Estimated by a model fitted to DFT

{"compound": "CuAlO2 (01-12) (R-3m) covered by Ni3Sn4 (001) (C2/m)", "method": "estimated r2SCAN+rVV10", "remark": "this method failed a lab check: work of separation", "work of separation [J/m^2]": 0.9}
{"compound": "Cu3Au (110) (Pm-3m) covered by ThTe (111) (Pm-3m)", "method": "estimated r2SCAN+rVV10", "work of separation [J/m^2]": 3.3}
{"compound": "ZnO2H2 (010) (P2_12_12_1) covered by In (101) (I4/mmm)", "method": "estimated r2SCAN+rVV10", "remark": "this method failed a lab check: work of separation", "work of separation [J/m^2]": 0.9}
{"compound": "Sn2S3 (001) (Pnma) covered by Bi4Se3 (0001) (R-3m)", "method": "estimated r2SCAN+rVV10", "remark": "this method failed a lab check: work of separation", "work of separation [J/m^2]": 0.3}
{"compound": "GeO2 (10-11) (P3_121) covered by BaHI (001) (P4/nmm)", "method": "estimated r2SCAN+rVV10", "work of separation [J/m^2]": 0.4}
{"compound": "P-3m1 CaMg2Sb2(0001) on P4/nmm LaCuOS(101)", "method": "estimated r2SCAN+rVV10", "work of separation [J/m^2]": 0.9}
{"compound": "HfS3 (001) (P2_1/m) covered by NbAs (001) (I4_1md)", "method": "estimated r2SCAN+rVV10", "remark": "this method failed a lab check: work of separation", "work of separation [J/m^2]": 3.2}
{"compound": "Sr3V2O8 (0001) (R-3m) covered by Nb2O5 (100) (C2/c)", "method": "estimated r2SCAN+rVV10", "work of separation [J/m^2]": 0.9}
{"compound": "Al3Sc(111) on BaWO4(101) (scheelite structure)", "method": "estimated r2SCAN+rVV10", "remark": "this method failed a lab check: a work of adhesion's change between two substrates", "work of separation [J/m^2]": 0.6}
{"compound": "CaO2 (001) (I4/mmm) covered by MoP (10-10) (P-6m2)", "method": "estimated r2SCAN+rVV10", "remark": "this method failed a lab check: work of separation", "work of separation [J/m^2]": 4}
{"compound": "NaYS2 (10-14) (R-3m) covered by ZrS3 (001) (P2_1/m)", "method": "estimated r2SCAN+rVV10", "work of separation [J/m^2]": 0.3}
{"compound": "Cmcm CaTi2O4(010) on P-3m1 BaMg2As2(0001)", "method": "estimated r2SCAN+rVV10", "remark": "this method failed a lab check: work of separation", "work of separation [J/m^2]": 1.2}